crystal  functional  unrelaxed work of adhesion [J m⁻²]
monolayer SnSe2 on Os(10-10)  ML-r2SCAN+rVV10  5.8
purple plague (111)/1L-ZrS<sub>3</sub>  ML-r2SCAN+rVV10  1.8
copper(100)/1L-WSe<sub>2</sub>  ML-r2SCAN+rVV10  0.9
monolayer PdSe2 on Mg(0001)  ML-r2SCAN+rVV10  3.4
iridium ditelluride/1L-MoSe<sub>2</sub>  ML-r2SCAN+rVV10  0.3
hafnium nitride (100)/1L-Bi<sub>2</sub>Se<sub>3</sub>  ML-r2SCAN+rVV10  2.2
Ta<sub>2</sub>Se/1L-MoSSe (Se side down)  ML-r2SCAN+rVV10  0.3
hafnium(0001)/1L-ZrSe<sub>2</sub>  ML-r2SCAN+rVV10  2.4
ruthenium dioxide (110)/1L-MoSi<sub>2</sub>N<sub>4</sub>  ML-r2SCAN+rVV10  0.4
cobalt disilicide (110)/1L-BiOI  ML-r2SCAN+rVV10  0.3
zinc(10-10)/1L-BiOI  ML-r2SCAN+rVV10  0.3
bismuth(0001)/1L-Bi<sub>2</sub>Te<sub>3</sub>  ML-r2SCAN+rVV10  0.3
tantalum(111)/1L-GaTe  ML-r2SCAN+rVV10  4.3
titanium(0001)/1L-SnO  ML-r2SCAN+rVV10  1.7
zirconium(0001)/1L-GaSe  ML-r2SCAN+rVV10  4.6
antimony(0001)/1L-WSi<sub>2</sub>N<sub>4</sub>  ML-r2SCAN+rVV10  0.2
tantalum diselenide/1L-phosphorene  ML-r2SCAN+rVV10  0.3
rhenium(10-10)/1L-WSi<sub>2</sub>N<sub>4</sub>  ML-r2SCAN+rVV10  0.5
vanadium disulfide/1L-PtTe<sub>2</sub>  ML-r2SCAN+rVV10  0.3
Ti<sub>3</sub>C<sub>2</sub>Cl<sub>2</sub>/1L-HfS<sub>2</sub>  ML-r2SCAN+rVV10  0.2
PdBi<sub>2</sub>/1L-antimonene  ML-r2SCAN+rVV10  0.3
monolayer ZrSe2 on Cu(111)  ML-r2SCAN+rVV10  1.0
zirconium(0001)/1L-GeS  ML-r2SCAN+rVV10  5.2
osmium(10-10)/1L-MoSi<sub>2</sub>N<sub>4</sub>  ML-r2SCAN+rVV10  0.5